Calculated results with some random noise added

Formula  Case  Functional  Remark  Result
β-Ga2O3  S-on-O substitution with S occupying one O site as its nearest neighbour  approximate HSE06  S_O–S_O(+4) may not be converged; the host may rearrange around S_O–S_O(+4)  complex binding energy for total charge +4 -0.79 eV
wurtzite GaN  first-neighbour pair formed by interstitial F and the Fe_Ga substitutional defect  approximate HSE06  Fe_Ga–F_i(+1) can rearrange into a lower defect; Fe_Ga–F_i can rearrange into a lower defect; F_i can rearrange into a lower defect  binding energy (positive if they attract) (Fermi level at the valence band's top) 0.04 eV